Estimated by a model fitted to DFT

MgB₂ (101̄0) with a W₅Si₃ (110) overlayer; surrogate r2SCAN+rVV10; interfacial work of separation: 5.2 J m-2
hexagonal CdSe (0001)B with a Hf (0001) overlayer; surrogate r2SCAN+rVV10 (remark: this method failed a lab check: work of separation); interfacial work of separation: 2.8 J m-2